Values estimated by a neural network for known or invented materials.

When Zr11Ge6Rh (C2/m, #12) is calculated with ML-r2SCAN, the Q_LSP (−ε′/ε″) at 633 nm is 0.01.

We ran ML-r2SCAN on CuNiAg3 (P21/m, #11) and found that its Q_LSP (−ε′/ε″) at 633 nm is 0.71.

When La2PdCu3Ge4 (P-4m2, #115) is calculated with ML-r2SCAN, the Q_LSP (−ε′/ε″) at 633 nm is 0.09.

We ran ML-r2SCAN on CaPtAuSi (R3m, #160) and found that its Q_LSP (−ε′/ε″) at 633 nm is 0.79.

When Au3GeSb (P42/mnm, #136) is calculated with ML-r2SCAN, the Q_LSP (−ε′/ε″) at 633 nm is 0.41.

We ran ML-r2SCAN on NbMn4Zn (F-43m) and found that its Q_LSP (−ε′/ε″) at 633 nm is 0.19.

When Sr2Au6Ga3 (P-62m) is calculated with ML-r2SCAN, the Q_LSP (−ε′/ε″) at 633 nm is 0.54.

When ScBe3MoPb3 (Imm2, #44) is calculated with ML-r2SCAN, the Q_LSP (−ε′/ε″) at 633 nm is 0.02.

When MgSc8Ti9N18 (P4/mmm) is calculated with ML-r2SCAN, the Q_LSP (−ε′/ε″) at 633 nm is 0.00.

When Y4Pt3Sn (Pmm2, #25) is calculated with ML-r2SCAN, the Q_LSP (−ε′/ε″) at 633 nm is 0.08.

When ZrCu2Pt3 (P63/mmc, #194) is calculated with ML-r2SCAN, the Q_LSP (−ε′/ε″) at 633 nm is 0.03.

We ran ML-r2SCAN on Sr4Zn4Ga10FeCuAg4 (Amm2) and found that its Q_LSP (−ε′/ε″) at 633 nm is 0.39.